Exercise 4. Use the fact that the ML-estimated volume per atom of EuNb2Si2C is 16.5 Å³.
Slide 4: As1 Mg1 S2 Se1 at a glance
ML-estimated band gap: 1.84 eV
Sb4 Sn3 exhibits an ML-estimated thermal conductivity of 17.9 W/(m K).
In Ca1 Nb2 O12 Si1 Zr2 the ML-estimated static dielectric constant ε_s is 25.5 at room temperature.